Surrogate-model predictions

Formula & Symmetry & System & Theory & Remark & Result \\
\hline
zincblende ZnTe & - & complex of substitutional zirconium on the zinc site and substitutional phosphorus on the tellurium site ($\mathrm{Zr_{Zn}}$–$\mathrm{P_{Te}}$) & ML-predicted HSE & - & binding energy (positive if they attract) (between neutral defects) 1.81 eV \\
wurtzite AlN & - & complex of substitutional yttrium on the aluminum site and substitutional sodium on the aluminum site ($\mathrm{Y_{Al}}$–$\mathrm{Na_{Al}}$) & estimated HSE & shallow levels aren't counted & transition level above valence band (+2/+1) 0.07 eV \\
cubic Y$_{2}$O$_{3}$ & - & complex of substitutional lutetium on the yttrium site and substitutional carbon on the oxygen site ($\mathrm{Lu_{Y}}$–$\mathrm{C_{O}}$) & ML-predicted HSE & shallow levels aren't counted & transition level above valence band (+4/+2) 2.68 eV \\
alpha-quartz SiO$_{2}$ & - & complex of substitutional zinc on the silicon site and substitutional lutetium on the silicon site ($\mathrm{Zn_{Si}}$–$\mathrm{Lu_{Si}}$) & surrogate HSE & - & binding energy (positive if they attract) (Lu_Si(-1) + Zn_Si(-1) → Lu_Si–Zn_Si(-2)) 0.09 eV \\
rhombohedral LaAlO3 & R-3c & F on O's site next to interstitial Mn & surrogate HSE & shallow levels aren't counted & transition level above valence band (+2/+1) 3.42 eV \\
θ-Al$_{2}$O$_{3}$ & C2/m & complex of substitutional magnesium on the aluminum site and substitutional cadmium on the aluminum site ($\mathrm{Mg_{Al}}$–$\mathrm{Cd_{Al}}$) & surrogate HSE & - & binding energy (positive if they attract) (Cd_Al(0) + Mg_Al(-1) → Cd_Al–Mg_Al(-1)) 0.22 eV \\
HfSiO$_{4}$ & I4$_{1}$/amd & complex of sodium in an interstitial position and substitutional boron on the hafnium site ($\mathrm{Na_{i}}$–$\mathrm{B_{Hf}}$) & ML-HSE & shallow levels aren't counted & transition level above valence band (-3/-4) 7.2 eV \\
rutile TiO2 & P42/mnm & Hf on Ti's site next to interstitial F & ML-estimated HSE & shallow levels aren't counted & transition level above valence band (0/-1) 0.68 eV \\
monoclinic HfO2 & P21/c & vacancy of Hf next to interstitial O & estimated HSE & shallow levels aren't counted & transition level above valence band (-4/-6) 3.42 eV \\
monoclinic Ga$_{2}$O$_{3}$ & - & complex of substitutional indium on the gallium site and substitutional boron on the gallium site ($\mathrm{In_{Ga}}$–$\mathrm{B_{Ga}}$) & estimated HSE & - & binding energy (positive if they attract) (between neutral defects) 0.16 eV \\
wurtzite GaN & P63mc & C on Ga's site next to interstitial Co & ML-predicted HSE & - & binding energy (positive if they attract) (C_Ga(+1) + Co_i(+1) + e⁻ → C_Ga–Co_i(+1)) 1.24 eV \\
zinc-blende InP & F-43m & Se on P's site next to interstitial Cl & ML-estimated HSE & shallow levels aren't counted & transition level below conduction band (+2/0) 0.88 eV \\
cubic Sc$_{2}$O$_{3}$ & - & complex of substitutional strontium on the scandium site and substitutional aluminum on the scandium site ($\mathrm{Sr_{Sc}}$–$\mathrm{Al_{Sc}}$) & ML-predicted HSE & - & binding energy (positive if they attract) (Al_Sc(0) + Sr_Sc(+1) → Al_Sc–Sr_Sc(+1)) 1.01 eV \\
4H-SiC & P6$_{3}$mc & diffusion of silicon-site fluorine via silicon vacancies, charge state +1 & ML-estimated r²SCAN & - & migration barrier 6.51 eV \\
diamond cubic Si & Fd$\bar{3}$m & complex of vanadium in an interstitial position and fluorine in an interstitial position & ML-estimated HSE & - & binding energy (positive if they attract) (F_i(+1) + vanadium_i(+1) → F_i–vanadium_i(+2)) 0.42 eV \\
diamond-cubic C & Fd$\bar{3}$m & silicon diffusing interstitially, charge state +4 & ML-r²SCAN & - & migration barrier 2.69 eV \\
A-type La$_{2}$O$_{3}$ & - & complex of substitutional lithium on the lanthanum site and substitutional hafnium on the lanthanum site ($\mathrm{Li_{La}}$–$\mathrm{Hf_{La}}$) & ML-HSE & - & binding energy (positive if they attract) (Hf_La(+1) + Li_La(0) → Hf_La–Li_La(+1)) 0.55 eV \\
h-BN & - & complex of substitutional oxygen on the nitrogen site and substitutional indium on the boron site ($\mathrm{O_{N}}$–$\mathrm{In_{B}}$) & estimated HSE & - & binding energy (positive if they attract) (In_B(0) + O_N(+1) → In_B–O_N(+1)) 1.55 eV \\
bulk 2H-WS$_{2}$ & P6$_{3}$/mmc & germanium diffusing interstitially, charge state 0 & ML-predicted HSE & - & migration barrier 0.83 eV \\
ordered ferroelectric Hf$_{0.5}$Zr$_{0.5}$O$_{2}$ & Pc & gold diffusing interstitially, charge state +1 & surrogate r²SCAN & - & migration barrier 1.3 eV \\
ZnGaInO$_{4}$ & P2/m & complex of substitutional sodium on the indium site and substitutional iron on the gallium site ($\mathrm{Na_{In}}$–$\mathrm{Fe_{Ga}}$), ordered alloy phase & ML-predicted HSE & - & binding energy (positive if they attract) (Fe_Ga(0) + Na_In(-1) → Fe_Ga–Na_In(-1)) 0.32 eV \\
monoclinic ZrO$_{2}$ & P2$_{1}$/c & complex of substitutional sulfur on the oxygen site and substitutional gallium on the zirconium site ($\mathrm{S_{O}}$–$\mathrm{Ga_{Zr}}$) & estimated HSE & shallow levels aren't counted & transition level above valence band (+5/+3) 1.04 eV \\
rocksalt ZrN & Fm$\bar{3}$m & diffusion of zirconium-site sodium via zirconium vacancies & ML-estimated r²SCAN & - & migration barrier 3.34 eV \\
cubic ZnSe & - & complex of chlorine in an interstitial position and substitutional phosphorus on the zinc site ($\mathrm{Cl_{i}}$–$\mathrm{P_{Zn}}$) & surrogate HSE & shallow levels aren't counted & transition level below conduction band (0/-1) 0.12 eV \\